Estimated by a model fitted to DFT

{"formula": "NbPd3(101) (I4/mmm)/Zn(0001) (P63/mmc) interface", "xc": "ML-r2SCAN+rVV10", "W_sep [J m⁻²]": 3.21}
{"formula": "Pm-3m SmRh(110) on P42/mnm CrO2(100)", "xc": "ML-r2SCAN+rVV10", "W_sep [J m⁻²]": 3.1}
{"formula": "Zr(0001) on ScN(001) (rock salt structure)", "xc": "ML-r2SCAN+rVV10", "remark": "this method failed its lab check", "W_sep [J m⁻²]": 2.27}
{"formula": "Sc(0001)–B2O3(01−11) interface", "xc": "ML-r2SCAN+rVV10", "remark": "this method failed a lab check: a work of adhesion's change between two substrates", "W_sep [J m⁻²]": 1.37}
{"formula": "I4/mmm Sr3Ti2O7(001) on I4/mmm Ba2ZrO4(001)", "xc": "ML-r2SCAN+rVV10", "W_sep [J m⁻²]": 0.58}
{"formula": "Ag(001)–MgCO3(10−14) interface", "xc": "ML-r2SCAN+rVV10", "remark": "this method failed a lab check: a work of adhesion's change between two substrates", "W_sep [J m⁻²]": 0.47}
{"formula": "CoPt(100) (P4/mmm)/ThIr5(10-10) (P6/mmm) interface", "xc": "ML-r2SCAN+rVV10", "W_sep [J m⁻²]": 4.1}
{"formula": "MnAl(001) (P4/mmm)/Co3O4(100) (Fd-3m) interface", "xc": "ML-r2SCAN+rVV10", "remark": "this method failed a lab check: work of separation", "W_sep [J m⁻²]": 3.53}
{"formula": "Pbam Ru5Si3(110) on F-43m BeTe(110)", "xc": "ML-r2SCAN+rVV10", "remark": "this method failed a lab check: work of separation", "W_sep [J m⁻²]": 1.94}
{"formula": "MnPt(110) (P4/mmm)/YZn(100) (Pm-3m) interface", "xc": "ML-r2SCAN+rVV10", "W_sep [J m⁻²]": 3.39}
{"formula": "R-3m LiPb(10-11) on P4/nmm CaHI(001)", "xc": "ML-r2SCAN+rVV10", "remark": "this method failed a lab check: work of separation", "W_sep [J m⁻²]": 0.31}
{"formula": "P42/mnm CoGa3(100) on Pm-3m KMgF3(100)", "xc": "ML-r2SCAN+rVV10", "remark": "this method failed a lab check: work of separation", "W_sep [J m⁻²]": 0.59}
{"formula": "HfN(100) (Fm-3m)/Rb2HgO2(001) (I4/mmm) interface", "xc": "ML-r2SCAN+rVV10", "remark": "this method failed a lab check: work of separation", "W_sep [J m⁻²]": 0.97}
{"formula": "SrPd2(100) (Fd-3m)/TaRu(101) (P4/mmm) interface", "xc": "ML-r2SCAN+rVV10", "W_sep [J m⁻²]": 2.97}
{"formula": "Pd5B2(201) (C2/c)/BaTe2(100) (I4/mcm) interface", "xc": "ML-r2SCAN+rVV10", "remark": "this method failed a lab check: work of separation", "W_sep [J m⁻²]": 1.42}
{"formula": "LaMg(110) (Pm-3m)/Gd2BiO2(001) (I4/mmm) interface", "xc": "ML-r2SCAN+rVV10", "W_sep [J m⁻²]": 2.39}
{"formula": "Pd2B(101) (Pnnm)/YSi2(101) (I41/amd) interface", "xc": "ML-r2SCAN+rVV10", "W_sep [J m⁻²]": 2.72}
{"formula": "P-31m CaSb2O6(10-12) on I-4 Cu2ZnSnS4(100)", "xc": "ML-r2SCAN+rVV10", "W_sep [J m⁻²]": 1.05}
{"formula": "V3Sb(100) (Pm-3n)/TmAu(100) (Pm-3m) interface", "xc": "ML-r2SCAN+rVV10", "W_sep [J m⁻²]": 3.29}
{"formula": "Li2PdO2(001) (Immm)/Si3N4(10-10) (P63/m) interface", "xc": "ML-r2SCAN+rVV10", "W_sep [J m⁻²]": 2.9}
{"formula": "Ac(111) (Fm-3m)/SnSe2(0001) (P-3m1) interface", "xc": "ML-r2SCAN+rVV10", "remark": "this method failed a lab check: work of separation", "W_sep [J m⁻²]": 2.79}
{"formula": "LiPd(10-10) (P-6m2)/B6As(01-12) (R-3m) interface", "xc": "ML-r2SCAN+rVV10", "remark": "this method failed a lab check: work of separation", "W_sep [J m⁻²]": 2.87}
{"formula": "P63/mmc Os(0001) on C2/m Nb2Se(100)", "xc": "ML-r2SCAN+rVV10", "W_sep [J m⁻²]": 3.27}
{"formula": "IrGe4(0001) (P3121)/Sc2O2S(0001) (P63/mmc) interface", "xc": "ML-r2SCAN+rVV10", "remark": "this method failed a lab check: work of separation", "W_sep [J m⁻²]": 0.87}
{"formula": "KPrS2(0001) (R-3m)/CdAs2(100) (I4122) interface", "xc": "ML-r2SCAN+rVV10", "W_sep [J m⁻²]": 0.64}
{"formula": "InAs(111)A (F-43m)/FeGa3(111) (P42/mnm) interface", "xc": "ML-r2SCAN+rVV10", "W_sep [J m⁻²]": 1.69}
{"formula": "Na3Sb(0001) (P63/mmc)/BeO2H2(011) (P212121) interface", "xc": "ML-r2SCAN+rVV10", "W_sep [J m⁻²]": 0.55}
{"formula": "Ca3AsN(110) (Pnma)/NaHoS2(0001) (R-3m) interface", "xc": "ML-r2SCAN+rVV10", "W_sep [J m⁻²]": 1.12}
{"formula": "Pm-3m ZrRu(100) on P4/mmm FePt(101)", "xc": "ML-r2SCAN+rVV10", "W_sep [J m⁻²]": 4.39}
{"formula": "Y3TaO7(110) (C2221)/ZrS2(0001) (P-3m1) interface", "xc": "ML-r2SCAN+rVV10", "W_sep [J m⁻²]": 0.7}
{"formula": "Fd-3m LaRh2(110) on R-3m NaHF2(11-20)", "xc": "ML-r2SCAN+rVV10", "remark": "this method failed a lab check: work of separation", "W_sep [J m⁻²]": 0.71}
{"formula": "Im-3m Mo(111) on P-3m1 Pd3P2S8(0001)", "xc": "ML-r2SCAN+rVV10", "remark": "this method failed a lab check: work of separation", "W_sep [J m⁻²]": 2.27}